ML estimates for materials that may not exist.

## Zr3Pt4 (R-3)
ML-r2SCAN, quasi-harmonic to first order results
mean linear thermal expansion at 300 K by r2SCAN: 9.2 10⁻⁶/K

## Fe on AlGaSb2(110)
ML-r2SCAN with HSE06 band edges results
remark: this method failed a lab check
electron barrier: 0.38 eV

## β-(Al0.75Ga0.25)2O3/β-Al0.25In0.25Ga1.5O3, (010) orientation, at the in-plane lattice constant of β-In0.25Ga1.75O3
an ML model of a dielectric-dependent hybrid + spin-orbit coupling results
remark: this method failed a lab check
electron barrier from the first layer into the second: -1.37 eV

## Mg-Cu-Au compound MgCu2Au2 (C2/m), (001)-oriented surface
ML-RPBE results
adsorption energy of O by RPBE: 1.22 eV

## Ca2FeAlO5 (Fdd2)
ML-r2SCAN+U results
mean electron mass: 19.5 electron masses

## Dy2Y2Ni4Sn5 (I4/m)
ML-r2SCAN results
remark: 4f levels left out
estimated band gap: 0.00 eV

## Ti71As10S19 glass
ML-r2SCAN+rVV10 results
remark: a learned potential made the glass
formation energy: -0.82 eV/atom

## Sc2NiIrPd6Pt6 (P4/mmm)
ML-PBEsol results
resistivity at 300 K: 22.1 μΩ cm

## Sb in Cu at 600 K
ML-r2SCAN results
free energy of segregation to grain boundaries: -0.73 eV

## CrO3 (chromium oxide) (Pna21), (210)-oriented surface, from the bulk band edges
ML-r2SCAN results
ionization potential: 8.92 eV

## amorphous Si12Se88
ML-r2SCAN+rVV10 results
remark: a learned potential made the glass
formation energy: -0.08 eV/atom

## SrCa2AlFeGe2Ru2 (P4/mmm)
ML-r2SCAN results
energy of formation: -0.46 eV per atom

## LaNi2(110)/VIr3(110)
ML-r2SCAN+rVV10 results
remark: this method failed a lab check
work of separation: 4.65 J/m²

## NaYMg3H18Ir2Os (P21)
ML-r2SCAN results
shear modulus: 34.9 GPa

## glassy Y72Nb10B18
ML-r2SCAN results
remark: a learned potential made the glass
formation energy: 0.06 eV/atom

## Ag2Ga2Te3S (C2)
ML-r2SCANh results
estimated band gap: 1.50 eV

## Bi8Al2CrSi9O36 (P21/m)
ML-r2SCAN results
electronic permittivity: 4.09

## Bi2Si2O7 (Fd-3m)
ML-HSE06 results
electronic permittivity: 5.13

## Hf-Ti-Cd-In compound HfTiCd2In (Amm2), Cd diffusion via vacancies, path: the easiest
ML-r2SCAN on a learned potential's paths results
migration barrier: 0.53 eV

## VN(100)/Cu3Al(100)
ML-r2SCAN+rVV10 results
remark: this method failed a lab check
work of separation: 1.72 J/m²

## MnTaTe5 (manganese tantalum telluride) (Cmcm)
ML-r2SCAN+rVV10 results
shear modulus: 15.9 GPa

## film of SrCaGe(100) on PdP2O6(210)
ML-r2SCAN+rVV10 with HSE06 band edges results
valence offset (film less substrate): 1.89 eV

## BiOBr monolayer supported on 1T-TaSe2
ML-r2SCAN+rVV10 with HSE06 band edges results
remark: this method failed a lab check
electron barrier: 0.17 eV

## Mn3Zn2MoO9 (Fdd2)
ML-HSEsol results
estimated band gap: 1.59 eV

## BiAl3As4 (bismuth aluminum arsenide) (P-43m), antisite As on the Al sublattice (As_Al)
ML-r2SCAN with HSE06 band edges results
remark: further charges may be stable
transition level above valence band (+1/0): 0.61 eV

## Si33C40H27 glass (1.668 g/cc)
ML-r2SCAN+rVV10 results
remark: a learned potential made the glass
Young's modulus: 87 GPa

## SrEuNi2O4 (strontium europium nickel oxide) (P-62m), (11-21)-oriented surface
ML-r2SCAN results
surface energy: 0.97 J/m²

## Ta-Al-Fe-Ru compound Ta4Al2FeRu12 (I4/mmm)
ML-r2SCAN results
energy of formation: -0.37 eV per atom

## amorphous Mg86Ge14 oxide
ML-r2SCAN results
remark: a learned potential made the glass
static dielectric constant: 10.0

## 56B2O3·44Al2O3 glass
ML-r2SCAN+rVV10 results
remark: a learned potential made the glass
density: 2.41 g/cm³

## amorphous SiO2/HfO2 with an oxide layer of Tl
ML-r2SCAN results
remark: a learned potential made the glass; this method failed a lab check; the HfO2 is largely crystalline
threshold shift: -1.157 V

## GeSb2S4 (Pbam), (110)-oriented surface, from the bulk band edges
ML-r2SCAN+rVV10 results
ionization potential: 5.07 eV